Machine-learning estimates, not calculations

surrogate r2SCAN+rVV10 predicts that Pnma Cr3C(011) on Fm-3m ThN(100) has a work of separation per unit area of 3.14 J m⁻². surrogate r2SCAN+rVV10 gives the NbSe2(0001) (P6_3/mmc)/AlN(10-10) (P6_3mc) interface (remark: this method failed a lab check: work of separation) a work of separation per unit area of 0.76 J m⁻².